Machine-learning estimates, not calculations

| Compound | Method | Work of separation [J m-2] |
|---|---|---|
| film of cubic ScNiSb(110) on orthorhombic Sr₂SnS₄(010) | surrogate r2SCAN+rVV10 | 1.16 |